Estimates, from a fitted model

Columns: ML-estimated room-temperature resistivity [μΩ cm]; ML-estimated enthalpy of formation [eV per atom]; ML-estimated bulk modulus B [GPa]; ML-estimated Debye temperature [K]; ML-estimated highest phonon frequency [cm-1]
AgSb<sub>5</sub>, 55, 0.01, 48.2, 170, 146
Zr(As3Ru)4, 550, -0.45, 140, 370, 315
Er<sub>2</sub>Si<sub>2</sub>Cd (#127), 53, -0.68, 89, 330, 346
Mg<sub>2</sub>Ni<sub>5</sub>Si<sub>3</sub>Bi<sub>2</sub>As<sub>3</sub>, 79, -0.35, 99, 280, 414
Hf<sub>2</sub>Te<sub>2</sub>P, 86, -1.17, 43.1, 200, 338
Zr<sub>1.8</sub>Ce<sub>0.2</sub>CS, 69, -1.53, 160, 490, 552
Yb<sub>8</sub>Cu<sub>2.3</sub>Ge<sub>43.7</sub> (#223), 71, -0.26, 73, 280, 263
TiBiPt, 224, -0.55, 121, 220, 217
HfTe, 64, -0.80, 107, 280, 178
Li2InPd, 9.5, -0.51, 63, 250, 383
Ho3Ge4Rh4, 85, -0.97, 139, 310, 269
Y<sub>6</sub>NiTe<sub>2</sub>, 202, -0.87, 59, 220, 183
Ce<sub>2</sub>Pt<sub>2</sub>Ga, 105, -1.06, 92, 190, 184
Mn<sub>3</sub>ZnSe, 163, -0.34, 76, 310, 296
Lu<sub>2</sub>GeB, 69, -0.79, 100, 300, 522
Pr<sub>21</sub>Al<sub>12</sub>Bi<sub>7</sub>Os<sub>8</sub>, 154, -0.63, 73, 210, 296
PdTe<sub>2</sub>Rh, 52, -0.43, 106, 230, 201
HfSnSe, 56, -0.94, 111, 300, 205
HoIn<sub>2</sub>Ru, 43.0, -0.48, 97, 230, 215
DyAl<sub>3</sub>, 17.1, -0.45, 77, 400, 303
EuGa<sub>5</sub>, 89, -0.41, 54, 260, 233
HfTi2, 54, -0.03, 103, 290, 203
NiAgO, 39.6, -0.60, 127, 290, 466
Y<sub>3</sub>Ag<sub>4</sub>, 40.5, -0.31, 72, 220, 161
EuAl<sub>0.1</sub>Co<sub>2</sub>Sn<sub>8.9</sub>, 74, -0.26, 70, 230, 230
LaNi2Al9, 26.4, -0.44, 93, 450, 378
NaOs2O6, 262, -1.22, 160, 350, 762
Ce3Al7Zn2, 56, -0.48, 76, 340, 340
Sr<sub>3</sub>V<sub>4</sub>Sn<sub>13</sub>, 132, -0.33, 61, 230, 224
Ni2As, 66, -0.29, 165, 300, 279
Co<sub>7</sub>Ni<sub>3</sub>, 6.3, -0.03, 190, 460, 281
Al<sub>2</sub>Ni, 9.1, -0.47, 122, 490, 328